These calculated values have been blurred a little, so none is exact.

If you need the metastable transition level below conduction band (0/-1) for interstitial oxygen paired with interstitial oxygen (O_i–O_i) in ZrHfO4 (Pc, No. 7, ordered mixed crystal), approximate HSE06 gives about 2.8 eV.
Note that the approximate HSE06 metastable transition level below conduction band (+6/+5) for substitutional titanium on the aluminum site paired with substitutional carbon on the oxygen site (Ti_Al–C_O) in sapphire (Al2O3) (remark: C_O–Ti_Al(+5) may not be converged) is 8.4 eV.
Turning to substitutional zinc on the gallium site paired with substitutional carbon on the oxygen site (Zn_Ga–C_O) in monoclinic Ga2O3, the approximate HSE06 metastable transition level below conduction band (+2/+1) amounts to 1.18 eV.
For substitutional yttrium on the hafnium site paired with substitutional yttrium on the hafnium site (Y_Hf–Y_Hf) in HfO2 (Pca21, No. 29), the metastable transition level below conduction band (0/-1) expected from approximate HSE06 is 5.35 eV.
Q: What is the approximate HSE06 metastable transition level below conduction band (+1/0) for a phosphorus-on-indium antisite paired with a phosphorus-on-indium antisite (P_In–P_In) in zincblende InP? A: 0.50 eV.
The metastable transition level below conduction band (+1/0) for a zinc vacancy defect paired with substitutional aluminum on the gallium site (Vac_Zn–Al_Ga) in ZnGaInO4 (P2/m, No. 10, ordered mixed crystal) (remark: the host may rearrange around Al_Ga–v_Zn(+1); a lower state of Al_Ga–v_Zn(+1) may be missing; the host may rearrange around Al_Ga–v_Zn(0); Al_Ga–v_Zn can rearrange into a lower defect), according to approximate HSE06, is 1.87 eV.
For O on N's site next to O on N's site in beta-Si3N4 (P63/m), we find the approximate HSE06 metastable transition level below conduction band (0/-1) to be about 1.41 eV.
With exchange and correlation described by approximate HSE06, the metastable transition level below conduction band (+2/+1) for O on N's site next to S on N's site in BN (F-43m) is 1.8 eV.
Result for a silicon-on-carbon antisite paired with substitutional oxygen on the carbon site (Si_C–O_C) in 4H-SiC, approximate HSE06 level, metastable transition level below conduction band (+1/0): about 1.81 eV.
In approximate HSE06, the metastable transition level below conduction band (+1/0) associated with substitutional nitrogen on the oxygen site (N_O) in rhombohedral AlLaO3 is 3.9 eV.
As for Si on Al's site next to Zr on Al's site in α-Al2O3 (R-3c), the metastable transition level below conduction band (-1/-2) with approximate HSE06 comes out at 0.8 eV.
